La2Nb3Si4 [P21/c] was studied in ML-DFT-r2SCAN, where its reflectance at 633 nm equals 50 %.
Within ML-DFT-r2SCAN, Cu<sub>26</sub>Pt<sub>9</sub>Sr [R3] is found to have a reflectance at 633 nm of 62 %.
Within ML-DFT-r2SCAN, LaPd2PtSn [P4mm] is found to have a reflectance at 633 nm of 53 %.
Within ML-DFT-r2SCAN, Ga5Tc2Ru4Au15 [P-62m] is found to have a reflectance at 633 nm of 62 %.
Within ML-DFT-r2SCAN, PdGaBaGe<sub>2</sub> [I-4m2] is found to have a reflectance at 633 nm of 54 %.
Within ML-DFT-r2SCAN, Ga<sub>4</sub>Ir<sub>2</sub>MgBa [Amm2] is found to have a reflectance at 633 nm of 61 %.
CoRh<sub>5</sub>Y<sub>2</sub> [Pbam] was studied in ML-DFT-r2SCAN, where its reflectance at 633 nm equals 65 %.
Within ML-DFT-r2SCAN, Be<sub>2</sub>Ni<sub>3</sub>Fe [P4/mmm] is found to have a reflectance at 633 nm of 61 %.
GdRh3 [R-3m] was studied in ML-DFT-r2SCAN, where its reflectance at 633 nm equals 67 %.
Within ML-DFT-r2SCAN, Al<sub>5</sub>YCu [P4/mmm] is found to have a reflectance at 633 nm of 58 %.
Within ML-DFT-r2SCAN, AuVAlTa [P4/mmm] is found to have a reflectance at 633 nm of 55 %.
Within ML-r2SCAN+rVV10, Hg<sub>2</sub>SbF<sub>6</sub> [C2/m] is found to have a reflectance at 633 nm of 41 %.
Within ML-DFT-r2SCAN, SnOsMg [Cmcm] is found to have a reflectance at 633 nm of 45 %.
RuAg<sub>4</sub>Mg<sub>4</sub> [Fmmm] was studied in ML-DFT-r2SCAN, where its reflectance at 633 nm equals 65 %.
Within ML-DFT-r2SCAN, Zn<sub>2</sub>Cu<sub>4</sub>Au<sub>3</sub> [C2/m] is found to have a reflectance at 633 nm of 87 %.
Ni<sub>2</sub>GeSn [P2<sub>1</sub>/m] was studied in ML-DFT-r2SCAN, where its reflectance at 633 nm equals 57 %.
Al<sub>2</sub>Pt<sub>7</sub>Ca<sub>2</sub>In [R-3m] was studied in ML-DFT-r2SCAN, where its reflectance at 633 nm equals 61 %.
Within ML-DFT-r2SCAN, SmY4Ga3AgSn3 [Pmm2] is found to have a reflectance at 633 nm of 50 %.
Within ML-DFT-r2SCAN, Ti<sub>2</sub>Ag<sub>3</sub>Lu [I4<sub>1</sub>md] is found to have a reflectance at 633 nm of 58 %.
Fe<sub>4</sub>Cu<sub>5</sub>B<sub>3</sub>Pt<sub>2</sub> [R3m] was studied in ML-DFT-r2SCAN, where its reflectance at 633 nm equals 59 %.
Within ML-DFT-r2SCAN, PtFe<sub>2</sub>Ba<sub>2</sub> [Immm] is found to have a reflectance at 633 nm of 48 %.
Within ML-DFT-r2SCAN, SnPd<sub>9</sub>Sc<sub>2</sub> [P4/mmm] is found to have a reflectance at 633 nm of 55 %.
Ni<sub>3</sub>BaGe<sub>2</sub> [P6<sub>3</sub>/mmc] was studied in ML-DFT-r2SCAN, where its reflectance at 633 nm equals 52 %.
Within ML-DFT-r2SCAN, Ca2Rh4GaGe3 [P-4m2] is found to have a reflectance at 633 nm of 60 %.